Machine-learning estimates for real and hypothetical materials (not simulated directly)

CuAuSe4 (P2/m) by ML-r2SCAN+rVV10 => rms Fermi velocity 2.84 ×10⁵ m/s
MoSi (molybdenum silicide) (Cmmm, no. 65) by ML-r2SCAN meta-GGA => states at Fermi level with spin-orbit coupling 0.416 per eV per atom